Properties predicted by machine learning for known or invented materials (not first-principles results):

When Rb2W2O7 (space group P21/c) is calculated with ML-r2SCAN, the α<sub>el</sub> is 19.8 Å³ per formula unit. When BaLaAlSnO<sub>6</sub> (space group Pc, monoclinic) is calculated with ML-HSE06, the cell volume per atom is 12.5 Å³/atom.